Values estimated by a neural network for known or invented materials

crystal  symmetry  theory  hole mass [m_e]
orthorhombic TlFeO(CO₃)  Pbcm  ML-r2SCAN+U  2.33